These calculated values have been blurred a little, so none is exact.

The approximate r2SCAN+rVV10 with HSE06 band edges number for the conduction-band offset (PtSTe minus PtS$_2$) of PtSTe/PtS$_2$ bilayer is 0.09 eV.
Density functional theory with approximate HSE06 + spin-orbit coupling puts the valence-band offset (Cd$_{0.125}$Mg$_{0.875}$Te minus MgTe) for the CdMgTe (12.5% Cd)/MgTe interface, coherently strained to (001)-oriented CdTe at about 0.1 eV.
Using approximate HSE06 + spin-orbit coupling, we find that the E$_{seg}$ relative to the bulk for the S_Si impurity at film site 15 in wide sample 8 of the Si/a-Ti$_{0.50}$Si$_{0.50}$ interface (local coordination 6 Ti + 2 Si) is about -2.0 eV.
Here the valence-band offset (MgS$_{0.125}$Se$_{0.875}$ minus In$_{0.875}$Al$_{0.125}$P) for MgS0.125Se0.875/In0.875Al0.125P on In0.875Al0.125P(110) is given by approximate HSE06 + spin-orbit coupling as about -1.27 eV.
Property: three-dimensional migration energy; system: interstitial K diffusion in MgO (charge state +1) (remark: The lowest form's or the saddle's largest moves, in the smaller cell and then in HSE06, add up to over 0.8 Å, so HSE06's value is less sure); approximate r²SCAN value: about 0.83 eV.
For the C-H pair ($\mathrm{C_{O}}$–$\mathrm{H_{i}}$) in HfO$_2$ (No. 29), the (+/−) transition level below the conduction band expected from approximate HSE is 2.94 eV.
We consider Co migration by the interstitial mechanism in YF3 (Pnma, orthorhombic, charge 0, unpaired electrons: 1), for which the approximate HSE migration barrier height along [0 1 0] is 0.42 eV.
Using approximate HSE, we find that the E$_{bind}$ (Fermi energy at the conduction band edge, > 0 is attractive) for the F-vacancy pair ($\mathrm{F_{O}}$–$\mathrm{V_{Ge}}$) in α-quartz GeO$_2$ (remark: F_O–v_Ge(-3) may not be converged; F_O–v_Ge can rearrange into a lower defect; v_Ge(-4) may not be converged; v_Ge can rearrange into a lower defect) is about 2.28 eV.
This section concerns the Li-Mg pair ($\mathrm{Li_{Zn}}$–$\mathrm{Mg_{Zn}}$) in ZnO (remark: Li_Zn probably holds its hole too weakly here), whose E$_{bind}$ ($\mathrm{Li_{Zn}}^{-}$ + $\mathrm{Mg_{Zn}}^{0}$ -> ($\mathrm{Li_{Zn}}$-$\mathrm{Mg_{Zn}}$)$^{-}$, > 0 is attractive) in approximate r²SCAN is about 0.05 eV.
Within the approximate HSE approximation, the energy at the substitutional site in the second Si atomic layer relative to the main interface site for a substitutional As impurity (Ge or Si site) at the Si$_{0.5}$Ge$_{0.5}$-on-Si(111) interface (areal density 1.95 × 10¹⁴ cm⁻²) (remark: the alloy is an ordered stand-in) takes the value 0.03 eV.
The approximate PBE0 value of the E$_{bind}$ ($\mathrm{Sr_{Hf}}^{2-}$ + $\mathrm{V_{O}}^{+}$ -> ($\mathrm{Sr_{Hf}}$-$\mathrm{V_{O}}$)$^{-}$, > 0 is attractive) for the Sr-vacancy pair ($\mathrm{Sr_{Hf}}$–$\mathrm{V_{O}}$) in polar orthorhombic HfO$_2$ (No. 29) is 1.28 eV.
Q: What is the approximate r2SCAN with HSE06 band edges p-type barrier height for Al3Zr on amorphous Al2O3 (remark: a learned potential made the glass; doubtful)? A: about 4.21 eV.
Using approximate r2SCAN+rVV10 with HSE06 band edges, we find that the valence-band offset (WS$_2$ minus CH) for CH/WS$_2$ bilayer (remark: this method failed a lab check: barrier for holes) is -0.26 eV.
Using approximate HSE06 + spin-orbit coupling, we find that the E$_{seg}$ relative to the bulk for B for Si in plane 5 (site 1, with 1 Ge and 3 Si as neighbours) at a contact of amorphous Ti0.33(Si,Ge)0.67 on Si0.5Ge0.5, sample 4 is about -0.5 eV.
The entry for Sn in place of Ga or In at the interface of In0.5Ga0.5As on InP(001) (0.72×10¹⁴ per cm²) records the approximate r²SCAN segregation energy from bulk InP as -0.2 eV.
In approximate r²SCAN, the upper-bound migration barrier for 3D percolation associated with interstitial Be diffusion in ZrO$_2$ (No. 14, monoclinic, charge state +2) is about 3.01 eV.
For C migration by the vacancy mechanism in SiO2 (P3221, α-quartz, on O's site, paired with a vacancy of O, charge -2) (remark: The r2SCAN search in the smaller supercell gave a path whose top lies 0.4 eV above this path's highest saddle in that same cell; In r2SCAN a form with the empty site further from the guest, or the host further rearranged, lies up to 0.8 eV below the lowest compact form; The r2SCAN search in 72 sites also met a path whose top is at only about 4.2 eV; The lowest form's or the saddle's largest moves, in the smaller cell and then in HSE06, add up to over 0.8 Å, so HSE06's value is less sure), we find the approximate r²SCAN energy of the highest saddle point for an impurity jump to be about 4.61 eV.
As for the Mn$_3$Pt/amorphous HfSiO$_4$ interface (remark: a learned potential made the glass), the work per unit area to separate the interface without relaxation with approximate r²SCAN comes out at about 0.88 J m⁻².
